Neural-network predictions (not simulated directly):

1. Ti2CdSn4Te8 (R-3m, no. 166): ML-HSE estimated energy gap 0.00 eV
2. Sr3Ta4O13 (P2_1, no. 4): ML-HSE estimated energy gap 4.44 eV